Estimated by a model fitted to DFT

At the ML-predicted HSE06 level, a C_i interstitial next to interstitial O in zinc-blende ZnS shows a binding energy for E_F pinned at the conduction band's bottom of -0.6 eV.
According to ML-estimated HSE06, the S_O substitutional defect adjacent to Al at a site normally held by Zr in monoclinic ZrO2 has a binding energy (positive if they attract) (Fermi level at the host's own trapped hole's level) of 3.16 eV.
At the estimated HSE06 level, Lu at a site normally held by Zn paired with the Sr-on-In substitution at nearest-neighbour distance in InGaZnO4 (P2/m) (an ordered alloy) shows an association energy for Lu_Zn(+1) + Sr_In(-1) → Lu_Zn–Sr_In(0) of 0.34 eV.
According to surrogate HSE06, substitutional As on the N site in the first coordination shell of Br substituting for N in wurtzite GaN (P63mc) has an energy released by the reaction As_N(0) + Br_N(0) → As_N–Br_N(0) of 0.17 eV.
According to ML-HSE06, Be at a site normally held by W in the first coordination shell of a single Nb atom replacing W in 2H-WS2 (remark: shallow levels aren't counted) has a 0/-1 thermodynamic level (from VBM) of 0.1 eV.
According to surrogate HSE06, Cd hopping via vacancies in Al2O3 (C2/m) (θ-phase, on Al's site, paired with a vacancy of Al, charge -4) has a kinetic barrier to long-range diffusion of 2.43 eV.
At the ML-HSE06 level, the Se_N-Al_i complex in wurtzite AlN (P63mc) shows a reaction energy gain for Se_N(0) + Al_i(-1) → Se_N–Al_i(-1) of 1.27 eV.
According to ML-predicted HSE06, niobium at a silicon site paired with niobium at a silicon site in α-quartz SiO2 (P3221) has a binding energy evaluated at the valence band's top of -0.62 eV.
At the ML-estimated HSE06 level, Nb on Sn's site next to interstitial Sn in rutile SnO2 shows a binding energy of the +5 complex of -0.95 eV.
At the surrogate HSE06 level, Zr on the Ga sublattice with one Li atom in an interstitial position as its nearest neighbour in zinc-blende GaAs (F-43m) shows a complex binding energy, Zr_Ga(+1) + Li_i(+1) → Zr_Ga–Li_i(+2) of -0.26 eV.
At the estimated HSE06 level, a complex of a Mg_Ga substitution and a Nb_Ga substitution in zinc-blende GaP (remark: shallow levels aren't counted) shows a thermodynamic 0/-1 level above the valence band of 1.45 eV.
According to ML-estimated HSE06, substitutional Sc on the B sublattice paired with substitutional Si on the B sublattice in cubic BAs (F-43m) has a binding energy in the neutral charge state of 0.02 eV.
According to ML-estimated HSE06, the N_O-Re_Ga complex in β-Ga2O3 (C2/m) (remark: shallow levels aren't counted) has a thermodynamic charge transition level (+5/+3) from the valence band of 0.38 eV.
According to ML-predicted HSE06, C on O's site next to P on Sr's site in antiferrodistortive SrTiO3 (remark: shallow levels aren't counted) has a transition level above valence band (+5/+3) of 2.44 eV.
According to surrogate HSE06, Ca on B's site next to a vacancy of B in hexagonal BN has an energy released by the reaction Ca_B(+1) + v_B(0) → Ca_B–v_B(+1) of 4.65 eV.
At the estimated HSE06 level, a complex of an As_Si substitution and Nb at a Si site in Si-I (remark: shallow levels aren't counted) shows a E(+2/+1) − E_VBM of 0.39 eV.
According to ML-estimated r2SCAN, the interstitial F atom with charge +1 in MoS2 (P63/mmc) (bulk 2H) has a migration barrier of 1.34 eV.
According to ML-estimated HSE06, the nearest-neighbour pair of Re occupying one Hf site and the V_O defect in Hf0.5Zr0.5O2 in hafnia's polar orthorhombic form, with Hf and Zr in alternate (001) planes has a neutral complex dissociation energy of 0.82 eV.
At the ML-predicted HSE06 level, the Ga_Zn-Fe_i complex in wurtzite ZnO shows a complex binding energy, Ga_Zn(+1) + Fe_i(+2) → Ga_Zn–Fe_i(+3) of -1.07 eV.
According to ML-HSE06, a nearest-neighbor pair of Sr at a Hf site and Li at a Hf site in monoclinic HfO2 (remark: shallow levels aren't counted) has a ε(-3/-5) above the valence band maximum of 2.66 eV.
According to ML-HSE06, Si at a site normally held by In and Mo occupying one In site side by side in cubic InP (F-43m) has a defect-pair binding energy for Mo_In(+1) + Si_In(+1) → Mo_In–Si_In(+2) of -0.2 eV.
At the ML-predicted HSE06 level, the Li_i defect in the first coordination shell of Te substituting for C in 4H-SiC shows a binding energy for E_F pinned at the conduction band's bottom of 0.85 eV.
According to surrogate HSE06, As at a Si site next to substitutional Br on the Ge sublattice in zinc-blende SiGe (an ordered alloy) has a binding energy with the Fermi level at mid-gap of 0.43 eV.
According to estimated HSE06, sulfur on the oxygen site beside manganese at an indium site in cubic In2O3 has a charge-neutral pair binding energy of 0.39 eV.
At the ML-predicted HSE06 level, the 1NN complex of the Te_Ge substitutional defect with Re occupying one Ge site in α-Ge shows a binding energy, neutral complex from neutral partners of 0.87 eV.
According to ML-estimated HSE06, W on Ge's site next to interstitial Na in quartz-type GeO2 (remark: shallow levels aren't counted) has a charge transition level (+3/+2) below the conduction band minimum of 3.26 eV.
At the surrogate HSE06 level, one Cu atom in place of a host Y atom directly beside one C atom in place of a host O atom in C-type Y2O3 shows a binding energy of the 0 complex of 3.45 eV.
According to ML-HSE06, a nearest-neighbor pair of interstitial cobalt and magnesium in place of one scandium atom in cubic Sc2O3 has a reaction energy gain for Mg_Sc(-1) + Co_i(-1) → Mg_Sc–Co_i(-2) of 0.06 eV.
According to ML-HSE06, Zr atom at an interstitial site, q = +2 in ZnSe (zinc-blende) has a long-range migration barrier of 1.39 eV.
According to surrogate HSE06, the Hf_La-Mn_i complex in hexagonal La2O3 (P-3m1) has a binding energy (positive if they attract) (Fermi level at mid-gap) of 0.38 eV.
According to ML-HSE06, a nearest-neighbor pair of the O vacancy and Ge replacing a Ti atom in rutile (TiO2) has a binding energy with pair and constituents neutral of -0.15 eV.
At the surrogate HSE06 level, La on Hf's site next to interstitial Cu in hafnon (HfSiO4) shows a binding energy of the pair in charge state +1 of 1.02 eV.